compound & space group & case & method & remark & result \\
\hline
Ti$_{0.86}$Si$_{0.14}$O$_2$ glass & - & - & ML-r2SCAN with HSE06's shift & a learned potential made the glass; this method failed a lab check & predicted E$_g$ (Tauc) 4.09 eV \\
In$_6$UO$_{12}$ & R$\bar{3}$, #148 & temperature: 300 & ML-r2SCAN meta-GGA & - & mean κ$_{lat}$ at 300 K with no phonon–isotope scattering (r2SCAN phonon BTE) 3.7 W m-1 K-1 \\
Co$_3$ZrIn$_4$ & Pmma, #51 & - & ML-r2SCAN meta-GGA & - & formation energy -0.07 eV/atom \\
Tl$_3$V gate on a-SiO$_2$ & - & - & ML-r2SCAN meta-GGA & a learned potential made the glass & ideal work of separation with unrelaxed surfaces 0.12 J/m^2 \\
BaSrLi$_2$P$_2$O$_8$ & P$\bar{6}$, #174 & - & ML-r2SCAN meta-GGA & - & total (electronic + ionic) dielectric constant 9.0 \\
K4ErHg14Pd5 & P-3m1 & (10-10) surface & ML-r2SCAN meta-GGA & - & work function Φ 3.04 eV \\
Nb$_{45}$Te$_{41}$As$_{14}$ glass & - & - & ML-r2SCAN with HSE06's shift & a learned potential made the glass; this method failed a lab check & predicted E$_g$ (Tauc) 1.68 eV \\
LaThTe & I4/mmm, #139 & - & ML-r2SCAN+rVV10 & - & formation energy -1.07 eV/atom \\
ScInS$_2$ & R$\bar{3}$m, #166 & - & ML-r2SCAN and r2SCAN+rVV10 & - & total (electronic + ionic) dielectric constant 55.7 \\
amorphous Si61W25Ti14 oxide & - & - & ML-r2SCAN meta-GGA & a learned potential made the glass & zero-frequency dielectric constant 6.07 \\
S$_{39}$Ga$_{36}$Ag$_{25}$ glass & - & - & ML-r2SCAN+rVV10 & a learned potential made the glass & Young modulus 55 GPa \\
Sc3SiB5 & P-3m1 & - & ML-r2SCAN+rVV10 & - & bulk modulus 172 GPa \\
Ba$_3$As$_{14}$(010) on top of hexagonal CdSe(10$\bar{1}$0) & - & - & ML-r2SCAN+rVV10 & this method failed a lab check & work of separation W$_{sep}$ 0.42 J/m^2 \\
Mg$_2$ZnO$_3$ & P$\bar{3}$m1, #164 & interstitial zinc (Zn$_\text{i}$), growth conditions giving the lowest defect formation energy & ML-r2SCAN with HSE06 band edges & further charges may be stable & defect formation energy at mid-gap 4.08 eV \\
LaCrAsO$_6$ & P312, #149 & - & ML-r2SCAN, quasi-harmonic to first order & - & α$_V$/3 at 300 K (r2SCAN) 4.7 ppm/K \\
BaMgF$_4$(010)/Si(111) stack & - & - & ML-r2SCAN+rVV10 with HSE06 band edges & - & VBM of the film relative to the substrate -6.05 eV \\